Estimated by a model fitted to DFT

| Formula | Functional | Remark | Result |
|---|---|---|---|
| tetragonal Nb3B2(111)/monoclinic Nb2Se(001) stack | estimated r2SCAN+rVV10 | - | interface separation energy 2.92 J/m^2 |
| K(110) on Al-ended Ti2AlC(0001) (211 MAX structure) | estimated r2SCAN+rVV10 | this method has passed no lab check, and failed one on pairs that react | work of interfacial separation per unit area 0.73 J/m^2 |
| R-3m PdCoO2(01-15) on P4132 Nb3Al2C(100) | estimated r2SCAN+rVV10 | - | interface separation energy 3.95 J/m^2 |
| F-43m GaAs(100) on I-4 ZnIn2Se4(100) | estimated r2SCAN+rVV10 | - | interface separation energy 2.66 J/m^2 |
| rhombohedral PdCoO2(0001)/tetragonal YSi2(101) stack | estimated r2SCAN+rVV10 | - | interface separation energy 4.56 J/m^2 |
| cubic TbHg(100)/orthorhombic NaMgF3(001) stack | estimated r2SCAN+rVV10 | this method failed a lab check: work of separation | interface separation energy 0.87 J/m^2 |
| cubic MgAu(111)/cubic ZnSe(110) stack | estimated r2SCAN+rVV10 | this method failed a lab check: work of separation | interface separation energy 0.82 J/m^2 |
| tetragonal Cu2ZnSnS4(100)/orthorhombic Ta3N5(110) stack | estimated r2SCAN+rVV10 | - | interface separation energy 0.85 J/m^2 |